{"compound": "ordered Mg₀.₄Zn₀.₆Se₀.₂S₀.₈", "space_group": "I4̄m2", "method": "ML-r2SCAN", "optical permittivity ε_opt": 4.73}
{"compound": "NiIrGe₂", "space_group": "P2₁", "method": "ML-r2SCAN+rVV10", "unscreened plasma frequency [eV]": 2.40}